# Properties predicted by machine learning for known or invented materials

When a vanadium-for-silicon substitution in NaSi (sodium silicide) in C2/c, no. 15 is calculated with ML-DD-RSH-CAM (remark: further charges may be stable), the acceptor level (0/-) above Ev is 1.4 eV.

When the point defect Li_{Mg} in monoclinic barium magnesium disilicate is calculated with ML-r²SCAN with HSE06 band edges (remark: further charges may be stable), the acceptor level (0/-) above Ev is 1.8 eV.

We ran ML-r²SCAN with HSE06 band edges on the point defect Ba_{Cs} in Cs₄V₂O₇ in C2/m, no. 12 (remark: further charges may be stable) and found that its acceptor level (0/-) above Ev is 5.1 eV.

We ran ML-HSE06 hybrid DFT on the point defect V_{O} in (N₂H₆)(C₂O₂N₈) in P1̄, no. 2 (remark: further charges may be stable) and found that its acceptor level (0/-) above Ev is 3.6 eV.

When the point defect W_{Mg} in MgWO₄ (magnesium tungsten oxide) in C2/m, no. 12 is calculated with ML-r²SCAN with HSE06 band edges (remark: further charges may be stable), the acceptor level (0/-) above Ev is 5.1 eV.

We ran ML-r²SCAN with HSE06 band edges on interstitial Mg in BaMg2P2 in I4/mmm (remark: further charges may be stable) and found that its acceptor level (0/-) above Ev is 1.8 eV.

We ran ML-r²SCAN with HSE06 band edges on Pd on Zn's site in ZnBeGe2N4 in I-4 (remark: further charges may be stable) and found that its acceptor level (0/-) above Ev is 2.6 eV.

When the point defect N_{S} in ordered Mg₀.₂Zn₀.₈S in P3m1, no. 156 is calculated with ML-r²SCAN with HSE06 band edges (remark: further charges may be stable), the acceptor level (0/-) above Ev is 0.5 eV.

When the point defect Ge_{P} in Ag₇PSe₆ in P2₁3, no. 198 is calculated with ML-r²SCAN+rVV10 with HSE06 band edges (remark: further charges may be stable), the acceptor level (0/-) above Ev is 0.1 eV.

We ran ML-r²SCAN with HSE06 band edges on the point defect C_{O} in ZnP₂O₆ (zinc metaphosphate) in C2/c, no. 15 (remark: further charges may be stable) and found that its acceptor level (0/-) above Ev is 3.4 eV.

We ran ML-r²SCAN+rVV10 with HSE06 band edges on Ni on Tl's site in KTlSnF6 in P-31c (remark: further charges may be stable) and found that its acceptor level (0/-) above Ev is 4.5 eV.

When the point defect V_{Cu} in delafossite CuBO₂ is calculated with ML-r²SCAN with HSE06 band edges (remark: further charges may be stable), the acceptor level (0/-) above Ev is 0.4 eV.

We ran ML-DD-RSH-CAM on Te on Zn's site in MgZnTe2 in Cm (remark: further charges may be stable) and found that its acceptor level (0/-) above Ev is 1.8 eV.

We ran ML-r²SCAN with HSE06 band edges on the point defect N_{O} in KNaLaNbO₅ in P4/nmm, no. 129 (remark: further charges may be stable) and found that its acceptor level (0/-) above Ev is 1.9 eV.

When the point defect Sc_{Si} in Sc₂Si₄O₁₁ in Cmmm, no. 65 is calculated with ML-r²SCAN+rVV10 with HSE06 band edges (remark: further charges may be stable), the acceptor level (0/-) above Ev is 1.4 eV.

We ran ML-HSE06 hybrid DFT on the point defect Mg_{Ni} in CaNi(AsO₄)F in C2/c, no. 15 (remark: further charges may be stable) and found that its acceptor level (0/-) above Ev is 4.7 eV.

We ran ML-HSE06 hybrid DFT on Nb on Ti's site in Pr2Ti2O7 in P21 (remark: further charges may be stable; 4f levels left out) and found that its acceptor level (0/-) above Ev is 4.4 eV.

We ran ML-HSE06 hybrid DFT on interstitial Se in Sr6ZrSe8 in Fm-3m (remark: further charges may be stable) and found that its acceptor level (0/-) above Ev is 2.2 eV.

When the point defect C_{O} in WO(As₂O₇) in C2/m, no. 12 is calculated with ML-HSE06 hybrid DFT (remark: further charges may be stable), the acceptor level (0/-) above Ev is 3.0 eV.

We ran ML-HSE06 hybrid DFT on the point defect O_{S} in SiS₂ (silicon disulfide) in P2₁/c, no. 14 (remark: further charges may be stable) and found that its acceptor level (0/-) above Ev is 3.8 eV.

When the point defect N_{O} in NaHf₂(AsO₄)₃ in R3̄c, no. 167 is calculated with ML-r²SCAN with HSE06 band edges (remark: further charges may be stable), the acceptor level (0/-) above Ev is 2.7 eV.

When the point defect As_{S} in P₂S₇ in P2₁/c, no. 14 is calculated with ML-r²SCAN+rVV10 with HSE06 band edges (remark: further charges may be stable), the acceptor level (0/-) above Ev is 2.0 eV.

When the point defect N_{O} in ZnInGaO₄ (indium gallium zinc oxide) in Cmcm, no. 63 is calculated with ML-DD-RSH-CAM (remark: further charges may be stable), the acceptor level (0/-) above Ev is 2.3 eV.

When the point defect Se_{N} in ordered Ga₀.₇₅Al₀.₂₅N in Pm, no. 6 is calculated with ML-HSE06 hybrid DFT (remark: further charges may be stable), the acceptor level (0/-) above Ev is 3.9 eV.

We ran ML-r²SCAN with HSE06 band edges on the point defect Y_{Ba} in Ba₃Sb₂O₈ in R3̄m, no. 166 (remark: further charges may be stable) and found that its acceptor level (0/-) above Ev is 3.8 eV.

When the point defect Ga_{Se} in RbAgSe₄ in P2₁2₁2₁, no. 19 is calculated with ML-HSE06 hybrid DFT (remark: further charges may be stable), the acceptor level (0/-) above Ev is 1.1 eV.

We ran ML-HSE06 hybrid DFT on the point defect N_{O} in ordered Mg₀.₅Zn₀.₅O in R3̄m, no. 166 (remark: further charges may be stable) and found that its acceptor level (0/-) above Ev is 1.7 eV.

When the point defect N_{O} in PrOBr (praseodymium oxybromide) in P4/nmm, no. 129 is calculated with ML-DD-RSH-CAM (remark: further charges may be stable; 4f levels left out), the acceptor level (0/-) above Ev is 2.5 eV.

When the point defect C_{O} in La₂Pt₂O₅ in P4₂/m, no. 84 is calculated with ML-DD-RSH-CAM (remark: further charges may be stable), the acceptor level (0/-) above Ev is 2.0 eV.

We ran ML-HSE06 hybrid DFT on the point defect Li_{Ca} in CaB₄S₇ in Pmn2₁, no. 31 (remark: further charges may be stable) and found that its acceptor level (0/-) above Ev is 0.4 eV.

We ran ML-HSE06 hybrid DFT on the point defect Sc_{Hf} in ordered Hf₀.₂₅Zr₀.₇₅O₂ in P1, no. 1 (remark: further charges may be stable) and found that its acceptor level (0/-) above Ev is 0.7 eV.

When N on S's site in Zn2SeS in P-4m2 is calculated with ML-r²SCAN with HSE06 band edges (remark: further charges may be stable), the acceptor level (0/-) above Ev is 0.2 eV.